Estimated by a model fitted to DFT

When a hexagonal Nd(0001)/cubic VTc(111) stack is calculated with ML-estimated r2SCAN+rVV10, the work of separation per unit area is 3.54 J/m^2. We ran ML-estimated r2SCAN+rVV10 on a trigonal MgCl2(0001)/rhombohedral Ba3Nb2O8(0001) stack and found that its work of separation per unit area is 0.24 J/m^2. When Fm-3m TbTe(100) on Pa-3 RuTe2(100) is calculated with ML-estimated r2SCAN+rVV10 (remark: this method failed a lab check: work of separation), the work of separation per unit area is 1.16 J/m^2. We ran ML-estimated r2SCAN+rVV10 on a rhombohedral NaLuS2(0001)/orthorhombic Rb2S5(001) stack and found that its work of separation per unit area is 0.49 J/m^2. We ran ML-estimated r2SCAN+rVV10 on a triclinic Te3SeO8(001)/cubic CdS(110) stack and found that its work of separation per unit area is 0.22 J/m^2. We ran ML-estimated r2SCAN+rVV10 on a tetragonal CaHCl(001)/tetragonal CaHBr(001) stack and found that its work of separation per unit area is 0.39 J/m^2. When a hexagonal TiB2(10-12)/orthorhombic PtSi(100) stack is calculated with ML-estimated r2SCAN+rVV10, the work of separation per unit area is 3.55 J/m^2. We ran ML-estimated r2SCAN+rVV10 on P63/mmc NbSe2(0001) on Cmcm CaTi2O4(001) and found that its work of separation per unit area is 1.83 J/m^2. We ran ML-estimated r2SCAN+rVV10 on a tetragonal Hf2Si(211)/tetragonal Ni2B(110) stack and found that its work of separation per unit area is 4.62 J/m^2. When a hexagonal La(0001)/hexagonal Sc5Ge3(10-11) stack is calculated with ML-estimated r2SCAN+rVV10, the work of separation per unit area is 2.12 J/m^2. We ran ML-estimated r2SCAN+rVV10 on Rh(001) on a N-terminated ε-Fe2N-structured Ta2N(11−21) substrate (remark: this method has passed no lab check, and failed one on pairs that react) and found that its interface separation energy is 3.82 J/m^2. When Ce(001) on a N-terminated antiperovskite-structured Ti3AlN(111) substrate is calculated with ML-estimated r2SCAN+rVV10 (remark: this method has passed no lab check, and failed one on pairs that react), the interface separation energy is 2.99 J/m^2. We ran ML-estimated r2SCAN+rVV10 on a hexagonal Ti3Al(0001)/hexagonal Hf(0001) stack and found that its work of separation per unit area is 4.09 J/m^2. When Fm-3m Th(110) on Fd-3m Si(100) is calculated with ML-estimated r2SCAN+rVV10 (remark: this method failed a lab check: work of separation), the work of separation per unit area is 2.98 J/m^2. When Pd(111) on an orthorhombic perovskite-structured LaGaO3(100) substrate is calculated with ML-estimated r2SCAN+rVV10 (remark: this method failed a lab check: a work of adhesion's change between two substrates), the interface separation energy is 1.42 J/m^2. We ran ML-estimated r2SCAN+rVV10 on Pnma SrRuO3(100) on P42/mnm RuO2(100) and found that its work of separation per unit area is 2.53 J/m^2. When a cubic BaMoO3(111)/orthorhombic ZrSi(001) stack is calculated with ML-estimated r2SCAN+rVV10, the work of separation per unit area is 2.9 J/m^2. We ran ML-estimated r2SCAN+rVV10 on a cubic LaSn3(110)/cubic TaIr3(111) stack and found that its work of separation per unit area is 2.87 J/m^2. We ran ML-estimated r2SCAN+rVV10 on Pnma YScO3(001) on Pm-3m TlBr(110) and found that its work of separation per unit area is 0.97 J/m^2. We ran ML-estimated r2SCAN+rVV10 on Pm-3m VRh3(100) on P-3m1 SnS2(0001) (remark: this method failed a lab check: work of separation) and found that its work of separation per unit area is 3.34 J/m^2. We ran ML-estimated r2SCAN+rVV10 on Al(111) on a Ti-terminated orthorhombic perovskite-structured CaTiO3(010) substrate (remark: this method failed a lab check: a work of adhesion's change between two substrates) and found that its interface separation energy is 1.46 J/m^2. When a rhombohedral Ni3C(01-12)/SiO2(101) [I-42d] stack is calculated with ML-estimated r2SCAN+rVV10 (remark: this method failed a lab check: work of separation), the work of separation per unit area is 2.29 J/m^2. We ran ML-estimated r2SCAN+rVV10 on a rhombohedral Sb(0001)/rhombohedral TlSbTe2(0001) stack (remark: this method failed a lab check: work of separation) and found that its work of separation per unit area is 0.38 J/m^2. We ran ML-estimated r2SCAN+rVV10 on a cubic Na(111)/tetragonal RbAgO(101) stack (remark: this method failed a lab check: work of separation) and found that its work of separation per unit area is 0.72 J/m^2. When a hexagonal Os(10-10)/cubic Ir(111) stack is calculated with ML-estimated r2SCAN+rVV10, the work of separation per unit area is 5.8 J/m^2. We ran ML-estimated r2SCAN+rVV10 on an orthorhombic OsSb2(110)/hexagonal PbI2(0001) stack and found that its work of separation per unit area is 0.25 J/m^2. We ran ML-estimated r2SCAN+rVV10 on a rhombohedral Bi(0001)/cubic AlP(100) stack (remark: this method failed a lab check: work of separation) and found that its work of separation per unit area is 0.51 J/m^2. When a cubic YSb(100)/orthorhombic Zn2SnO4(001) [spinel (100)] stack is calculated with ML-estimated r2SCAN+rVV10 (remark: this method failed a lab check: work of separation), the work of separation per unit area is 1.49 J/m^2. When P-4m2 HgCdTe2(100) [zincblende (110)] on Fm-3m CsH(100) is calculated with ML-estimated r2SCAN+rVV10, the work of separation per unit area is 0.25 J/m^2. When a cubic Rh(110)/orthorhombic ZrGe2(021) stack is calculated with ML-estimated r2SCAN+rVV10, the work of separation per unit area is 4.21 J/m^2. We ran ML-estimated r2SCAN+rVV10 on a cubic ScNi2(100)/tetragonal Ta2Se(001) stack and found that its work of separation per unit area is 1.69 J/m^2. When a trigonal Ta2C(01-11)/tetragonal MnIr(112) stack is calculated with ML-estimated r2SCAN+rVV10, the work of separation per unit area is 4.01 J/m^2.